Estimated by a model fitted to DFT

Crystal; Space group; System; Functional; Result
AlN; -; Ti-for-Al substitution next to interstitial Li; surrogate HSE06; binding energy of the complex (> 0 is attractive) for Ti_Al× + Liᵢ• -> (Ti_Al-Liᵢ)• 0.29 eV
monoclinic ZrO₂; -; Sn-for-Zr substitution next to a Ti-for-Zr substitution; ML-HSE06; binding energy of the complex (> 0 is attractive) for Sn_Zr× + Ti_Zr× -> (Sn_Zr-Ti_Zr)× 0.11 eV
m-HfO₂; -; As-for-O substitution next to an O self-interstitial; estimated HSE06; binding energy of the complex (> 0 is attractive) for As_O′ + Oᵢ′′ -> (As_O-Oᵢ)′′′ 0.07 eV
monoclinic Ga₂O₃; -; Ba-for-Ga substitution next to the Ga vacancy; surrogate HSE06; binding energy of the complex (> 0 is attractive) for Ba_Ga′ + V_Ga′ -> (Ba_Ga-V_Ga)′′ 1.21 eV
GaSb; -; La-for-Ga substitution next to an O-for-Sb substitution; ML-predicted HSE06; binding energy of the complex (> 0 is attractive) for neutral pair from neutral constituents 1.11 eV
h-BN; P6₃/mmc, No. 194; F-for-N substitution next to the B vacancy; surrogate HSE06; binding energy of the complex (> 0 is attractive) for F_N•• + V_B′ -> (F_N-V_B)• 4.97 eV
cuprite Cu₂O; -; Mg-for-Cu substitution next to a W-for-Cu substitution; ML-HSE06; binding energy of the complex (> 0 is attractive) for Mg_Cu• + W_Cu• -> (Mg_Cu-W_Cu)•• -0.29 eV
zircon-type HfSiO₄; -; P-for-Si substitution next to interstitial Mn; ML-estimated HSE06; binding energy of the complex (> 0 is attractive) for P_Si• + Mnᵢ•• -> (P_Si-Mnᵢ)••• -0.71 eV
hexagonal La2O3; P-3m1; C on La's site next to P on La's site; ML-estimated HSE06; binding energy of the complex (> 0 is attractive) for neutral pair from neutral constituents 2.01 eV
4H-SiC; -; Bi-for-C substitution next to a Zr-for-Si substitution; surrogate HSE06; binding energy of the complex (> 0 is attractive) for Bi_C′ + Zr_Si× -> (Bi_C-Zr_Si)′ 0.67 eV
beta-Si₃N₄; P6₃/m, No. 176; Hf-for-Si substitution next to a Se-for-N substitution; estimated HSE06; binding energy of the complex (> 0 is attractive) for Hf_Si′ + Se_N′ -> (Hf_Si-Se_N)′′ 0.64 eV
α-quartz SiO₂; -; interstitial Na next to an O self-interstitial; ML-predicted HSE06; binding energy of the complex (> 0 is attractive) for Naᵢ• + Oᵢ× -> (Naᵢ-Oᵢ)• 0.22 eV
InP; -; Mo-for-In substitution next to interstitial Mn; ML-predicted HSE06; binding energy of the complex (> 0 is attractive) for E_F at the VBM -0.97 eV
bixbyite In₂O₃; -; N-for-O substitution next to interstitial Li; ML-estimated HSE06; binding energy of the complex (> 0 is attractive) for Fermi level at the host's own trapped hole's level -1.44 eV
2H-MoS₂; -; P-for-S substitution next to interstitial Li; ML-HSE06; binding energy of the complex (> 0 is attractive) for E_F at the VBM 0.58 eV
cubic Y₂O₃; -; Ge-for-Y substitution next to interstitial Be; estimated HSE06; binding energy of the complex (> 0 is attractive) for Ge_Y′ + Beᵢ•• -> (Ge_Y-Beᵢ)• 1.64 eV